Approximate values from a learned model

crystal & space group & case & functional & remark & formation energy with Fermi level in mid gap [eV] \\
\hline
orthorhombic magnesium orthogermanate & Pnma & point defect Br_i, defect formation energy minimized over growth conditions & ML-r2SCAN with HSE06 band edges & further charges may be stable & 5.89 \\
MgCdZn2Se4 & I-42m & K on Cd's site, in the growth that favours it most & ML-r2SCAN+rVV10 with HSE06 band edges & further charges may be stable & 1.83 \\
rhombohedral ordered ZnTe0.25Se0.75 & R3m & point defect Ga_Zn, defect formation energy minimized over growth conditions & ML-r2SCAN+rVV10 with HSE06 band edges & further charges may be stable & 0.26 \\
triclinic arsenic trisulfide & P-1 & point defect H_i, defect formation energy minimized over growth conditions & ML-r2SCAN+rVV10 with HSE06 band edges & further charges may be stable & 1.42 \\
MgGeO3 & P-1 & Ge on Mg's site, in the growth that favours it most & ML-r2SCAN with HSE06 band edges & further charges may be stable & -0.04 \\
orthorhombic SrCaZnP2 & Cmc21 & point defect Al_Zn, defect formation energy minimized over growth conditions & ML-r2SCAN with HSE06 band edges & further charges may be stable & 0.22 \\
monoclinic zirconium triselenide & P21/m & point defect N_Se, defect formation energy minimized over growth conditions & ML-r2SCAN+rVV10 with HSE06 band edges & further charges may be stable & 2.66 \\
triclinic Mg3Sc2GaN5 & P1 & point defect Ga_i, defect formation energy minimized over growth conditions & ML-r2SCAN with HSE06 band edges & further charges may be stable & 3.63 \\